VPt/amorphous ZrO2 stack by ML-r²SCAN (remark: a learned potential made the glass) => unrelaxed work of separation 3.09 J/m²